# Neural-network predictions for materials that may not exist (not simulated directly)

* FeO₄Sm in P2₁/c, No. 14: ML-PBEsol+U, on the structure from r2SCAN+U electronic dielectric constant 10.4